Estimates for ideal, clean interfaces

HfB2(10-11) deposited on CoSi(110) by ML-r2SCAN+rVV10 → interfacial work of separation 3.21 J/m^2
Ru(0001) deposited on Li3N(10-10) by ML-r2SCAN+rVV10 (remark: this method failed a lab check: work of separation) → interfacial work of separation 1.61 J/m^2
P21/c Ca3WO6(001) on Fm-3m MgS(100) by ML-r2SCAN+rVV10 → interfacial work of separation 0.91 J/m^2
DyH2(111) deposited on La2O2Te(101) by ML-r2SCAN+rVV10 (remark: this method failed a lab check: work of separation) → interfacial work of separation 0.68 J/m^2
P4/mmm TiAl(101) on Pnma TiSi(210) by ML-r2SCAN+rVV10 → interfacial work of separation 3.07 J/m^2
PtIn2(110) deposited on KF(100) by ML-r2SCAN+rVV10 (remark: this method failed a lab check: work of separation) → interfacial work of separation 0.3 J/m^2
ThNi2(10-11) deposited on HfH2(112) by ML-r2SCAN+rVV10 → interfacial work of separation 2.44 J/m^2
Co2MnGa(100) deposited on MnGa(001) by ML-r2SCAN+rVV10 → interfacial work of separation 5.13 J/m^2
AlGaAs2(100) [zincblende (110)] deposited on CaHBr(001) by ML-r2SCAN+rVV10 → interfacial work of separation 0.22 J/m^2
Fd-3m Ge(100) on P4/nmm BaHfN2(001) by ML-r2SCAN+rVV10 → interfacial work of separation 2.08 J/m^2
V3Sn(110) deposited on Cu15Si4(110) by ML-r2SCAN+rVV10 → interfacial work of separation 4.59 J/m^2
RuSb2(010) deposited on MgAl2Se4(0001) by ML-r2SCAN+rVV10 → interfacial work of separation 0.28 J/m^2
Na(100) deposited on TaAs(101) by ML-r2SCAN+rVV10 → interfacial work of separation 1.48 J/m^2
Ti3InN(100) deposited on Pt(100) by ML-r2SCAN+rVV10 → interfacial work of separation 5.2 J/m^2
TaB2(10-11) deposited on LaTe(100) by ML-r2SCAN+rVV10 → interfacial work of separation 1.47 J/m^2
Ho(10-10) deposited on TbHg(110) by ML-r2SCAN+rVV10 → interfacial work of separation 2.29 J/m^2
P63/mmc Pr(0001) on C2/c Ba2ZnO3(001) by ML-r2SCAN+rVV10 (remark: this method failed a lab check: work of separation) → interfacial work of separation 1.17 J/m^2
ZrW2(100) deposited on NdOCl(001) by ML-r2SCAN+rVV10 (remark: this method failed a lab check: work of separation) → interfacial work of separation 0.81 J/m^2
FePt(101) deposited on PrMg(111) by ML-r2SCAN+rVV10 → interfacial work of separation 3.41 J/m^2
IrGe(001) deposited on Ti5Al2C3(0001) by ML-r2SCAN+rVV10 → interfacial work of separation 4.3 J/m^2
RhSi(111) deposited on ThRh3(111) by ML-r2SCAN+rVV10 → interfacial work of separation 3.99 J/m^2
AlN(10-10) deposited on CaNb2O6(100) by ML-r2SCAN+rVV10 → interfacial work of separation 1.1 J/m^2
Ti(10-10) deposited on Al(100) by ML-r2SCAN+rVV10 → interfacial work of separation 3.67 J/m^2
P-3m1 Ta2C(0001) on P6/mmm YSi2(10-11) by ML-r2SCAN+rVV10 → interfacial work of separation 3.88 J/m^2